Crystal; Space group; Case; Method; Remark; Result
η-carbide-type Ti4Cu2O; -; -; ML-r2SCAN meta-GGA; without LO-TO splitting; highest optical phonon frequency at Γ 478 cm⁻¹
V2RhPt5; Amm2; -; ML-r2SCAN meta-GGA; -; unscreened plasma frequency 3.39 eV
PtGeO4; Cmmm; (110) facet; ML-r2SCAN meta-GGA; -; valence band maximum below the vacuum level 7.28 eV
BiZn24V15S64; Cm; -; ML-HSE06 hybrid DFT; -; estimated bandgap 1.39 eV
SnSb; Fm-3m; (311) surface; ML-DFT (PBEsol); -; work function Φ 4.37 eV
InGaAs (In content 43.75%)/InAlAs (In content 6.25%) interface, strained to AlP (001); -; -; ML-HSE06 + spin-orbit coupling; this method failed a lab check; conduction band offset ΔE_c (positive if lower in In0.4375Ga0.5625As) 0.08 eV
Th2Zr2PN; P4_2/nmc; -; ML-HSE06 hybrid DFT; -; estimated bandgap 0.00 eV
InAlTe2I2; Pc; (110) facet; ML-r2SCAN meta-GGA; -; surface energy per unit area 0.17 J/m²